Surrogate-model predictions.

formula, symmetry, system, functional, remark, result
Rb5SnAs2P, Pnma, (001) surface plane, ML-r2SCAN+rVV10, -, ionization energy 2.05 eV
Ba2BiInSe5, Cmc21, Sn incorporated on the In sublattice (Sn_In), ML-DFT-HSE06, further charges may be stable, transition level above valence band (+1/0) 1.37 eV
Cs2InCrF6, Fm-3m, H interstitial (H_i), ML-DFT-HSE06, further charges may be stable, transition level above valence band (+1/0) 2.25 eV
MoPd5Zn4, P4/mmm, -, ML-DFT-r2SCAN, -, plasma frequency 5.20 eV
K4Sn2Mo3W3O24, P3m1, (10-13) surface plane, ML-DFT-r2SCAN, -, surface energy 0.56 J/m2
Te5Se4F22, I41/a, (112) surface, ML-r2SCAN+rVV10, -, ionization energy 8.02 eV
monolayer GaSe on Ta2Se, -, -, ML-r2SCAN+rVV10, -, unrelaxed work of separation 0.28 J/m²
Sr8SbSe5, I-4, -, ML-r2SCAN+rVV10, -, estimated band gap 0.00 eV
tetragonal IrO2(100)/tetragonal ZnSb2O6(100), -, -, ML-r2SCAN+rVV10 with HSE06 band edges, this method failed a lab check, electron barrier 0.14 eV
RbAgTc2O8, P-3m1, -, ML-DFT-r2SCAN, -, mean electron mass 5.7 m_e
monoclinic TaAs2(20-1)/hexagonal WC(10-10), -, -, ML-r2SCAN+rVV10, this method failed a lab check, work of separation 2.52 J/m²
crystalline Mo3Ti on amorphous HfSiO4, -, -, ML-DFT-r2SCAN, a learned potential made the glass, unrelaxed work of separation 2.06 J/m²